ML-r2SCAN+rVV10 gives amorphous Ge50W14S36 (remark: a learned potential made the glass) a density ρ of 5.18 g/cm3.
ML-r2SCAN with HSE06 band edges gives a Zr_H center in CrVO2(OH)2 (Pm, monoclinic) (in the growth that favours it most) (remark: further charges may be stable) a formation energy for EF in the middle of the band gap of 3.32 eV.
ML-HSE06 gives Au2GaSb (R-3m) an estimated electronic band gap of 0.00 eV.
ML-r2SCAN predicts that non-crystalline (SiO2)0.649(B2O3)0.196(Al2O3)0.155 (remark: a learned potential made the glass) has a static relative permittivity εr of 4.26.
ML-r2SCAN predicts that Ba4Te3F2 (C2/m, monoclinic) has an estimated electronic band gap of 2.18 eV.
ML-r2SCAN predicts that ordered Hf1.5Zr1.5Nb3Ni (Cmcm, orthorhombic) has a bulk resistivity at room temperature of 103 μΩ cm.
ML-r2SCAN+rVV10 predicts that the (011) surface of PtSn3O5 (P21/c, monoclinic) has an E_surf of 0.85 J/m².
an ML model of the study of a defect (r2SCAN, against HSE06's band edges) predicts that a Cl_O center in orthorhombic PbZrO3 (remark: further charges may be stable) has a ΔEf of the defect at midgap under optimal growth conditions for its formation of 1.92 eV.
ML-r2SCAN gives an amorphous SiO2/HfO2 stack with an oxide layer whose cations are 75% gallium and 25% polonium (remark: a learned potential made the glass; this method failed a lab check; the HfO2 is largely crystalline) a Vth shift of -0.291 V.
ML-r2SCAN+rVV10 gives ordered WTe0.5S1.5 (Imm2, orthorhombic) (remark: without LO-TO splitting) a highest optical phonon frequency at Γ of 443 cm⁻¹.
ML-r2SCAN+rVV10 predicts that Sc4Te5 (C2/c, monoclinic) has an estimated electronic band gap of 0.00 eV.
ML-r2SCAN predicts that Ru2ZnSn (Pmn21, orthorhombic) has a plasma energy ħω_p of 3.94 eV.
ML-r2SCAN+rVV10 with HSE06 band edges predicts that RbH(100) [Fm-3m]/Ba2ZnBi2(110) [Ibam] has a valence band offset (RbH relative to Ba2ZnBi2) of -3.03 eV.
ML-r2SCAN+rVV10 gives K2RbScPaCl9 (Fm-3m, cubic) a ΔEf of -2.32 eV/atom.
ML-r2SCAN gives LiAlGe2N4 (Pbca, orthorhombic) a G-modulus of 106 GPa.
ML-r2SCAN predicts that Na2MgF4 (Pbam, orthorhombic) (remark: without LO-TO splitting) has a highest optical phonon frequency at Γ of 502 cm⁻¹.